Machine-learning estimates, not calculations

hexagonal Pt2B(10-10)/trigonal Ti3O(0001)
functional: estimated r²SCAN+rVV10
ideal work of separation: 5.57 J m⁻²

rhombohedral MgCO3(10-14)/rock-salt KI(100)
functional: estimated r²SCAN+rVV10
ideal work of separation: 0.25 J m⁻²

rock-salt ThP(100)/bcc Ta(100)
functional: estimated r²SCAN+rVV10
ideal work of separation: 2.58 J m⁻²

fcc Ni(110)/rhombohedral Ni3C(10-14)
functional: estimated r²SCAN+rVV10
ideal work of separation: 4.2 J m⁻²

fluorite-type PtIn2(110)/ZrSi2-type HfGe2(001)
functional: estimated r²SCAN+rVV10
ideal work of separation: 1.8 J m⁻²

B2 TbMg(110)/trigonal Si3N4(10-10)
functional: estimated r²SCAN+rVV10
remark: this method failed a lab check: work of separation
ideal work of separation: 3.17 J m⁻²

tetragonal Hf3Si2(100)/fcc Th(111)
functional: estimated r²SCAN+rVV10
ideal work of separation: 2.68 J m⁻²

cubic ZrB12(110)/marcasite-type CuSe2(010)
functional: estimated r²SCAN+rVV10
ideal work of separation: 1.99 J m⁻²